amorphous silicon hafnium oxide (Si0.93Hf0.07O2); ML-r2SCAN+rVV10 (remark: a learned potential made the glass); Young's modulus of elasticity: 69 GPa
junction between NaSb0.75Ta0.25O3 and NaSbO3, strained to NaTa0.25Sb0.75O3 (001); an ML model of a dielectric-dependent hybrid + spin-orbit coupling (remark: this method failed a lab check); barrier height for electrons going from NaTa0.25Sb0.75O3 to NaSbO3: -1.12 eV
La2MgVO6 [P21/c], O migration by the vacancy mechanism, charge: -2, path: the easiest; ML-r2SCAN+U on a learned potential's paths; migration energy ΔE_m: 0.49 eV
amorphous Nb-Zr-O-N (cation ratio Nb:Zr = 73:27, N/(N+O) = 0.16); ML-r2SCAN+rVV10 (remark: a learned potential made the glass); formation energy: -2.80 eV/atom
monolayer GaS on Tl(0001); ML-r2SCAN+rVV10; unrelaxed work of separation W_sep: 0.32 J m⁻²
Bi2(WO3)3 [P21/c], (10-1) surface; ML-DFT-r2SCAN; surface energy: 0.95 J m⁻²
orthorhombic Al4Sn3O12 (aluminum tin oxide) [#23]; ML-DFT-r2SCAN; bulk modulus B: 193 GPa
LuMnF6 [I4/mmm]; ML-r2SCAN+U; shear modulus of elasticity: 33.6 GPa
amorphous Zr–Ti (89 at.% Zr and 11 at.% Ti); ML-DFT-r2SCAN (remark: a learned potential made the glass); dens.: 6.37 g/cm³
triclinic Ba2Mg3Ge2PdN2 [#2]; ML-DFT-r2SCAN; formation energy: -0.66 eV/atom
amorphous W–Zr–Te (47 at.% W, 31 at.% Zr and 22 at.% Te); ML-DFT-r2SCAN (remark: a learned potential made the glass; the modulus is about 15% above a fully relaxed glass's); Young's modulus of elasticity: 99 GPa
junction between ZnTe0.3125Se0.6875 and Al0.8125In0.1875As, strained to Zn0.5625Mg0.4375Se (001); ML-HSE06 + spin-orbit coupling (remark: this method failed a lab check); barrier height for electrons going from ZnSe0.6875Te0.3125 to In0.1875Al0.8125As: 0.16 eV
hexagonal AuB2 (gold boride) [#191], (10-10) surface plane; ML-DFT-r2SCAN; surface energy: 0.82 J m⁻²
orthorhombic Hf-Zr-Mo-Al compound HfZr2MoAl4 [#25]; ML-DFT-r2SCAN; free-carrier plasma frequency: 3.12 eV
trigonal Ca3Be3In2N6 (calcium beryllium indium nitride) [#143]; ML-DFT-r2SCAN; high-frequency dielectric constant ε_∞: 5.70
monoclinic As2Cl2F3KO4S [#14], (10-2) surface plane, from the bulk band edges; ML-r2SCAN+rVV10; ionization potential: 7.37 eV
BeTa deposited on a-HfO2, with 7 interfacial O atoms per nm²; ML-DFT-r2SCAN (remark: a learned potential made the glass; this method failed a lab check); metal gate effective work function: 3.82 eV
tetragonal ordered CuHg0.5Cd0.5Te2 [#121], (101) surface plane; ML-r2SCAN+rVV10; surface energy: 0.45 J m⁻²
largely disordered IrLu deposited on a-Al2O3; ML-DFT-r2SCAN (remark: a learned potential made the glass; this method failed a lab check); metal gate effective work function: 3.54 eV
TiC(100)/monolayer MoSSe (S side down); ML-r2SCAN+rVV10; unrelaxed work of separation W_sep: 0.48 J m⁻²
triclinic Hf2Ta2Mn3Cr2Cu3 [#1]; ML-DFT-r2SCAN; free-carrier plasma frequency: 2.00 eV
Rb2PtCl6 [Fm-3m], interstitial H, in the growth that favours it most; ML-r2SCAN+rVV10 with HSE06 band edges (remark: further charges may be stable); formation energy with the Fermi level at midgap: 1.06 eV
orthorhombic Lu2O2Te [#62], (101) surface plane, from the bulk band edges; ML-DFT-r2SCAN; ionization potential: 4.23 eV
tetragonal ordered Cs0.5Rb0.5ScSe2 [#129]; ML-r2SCAN+rVV10; electron effective mass m*: 0.81 m_0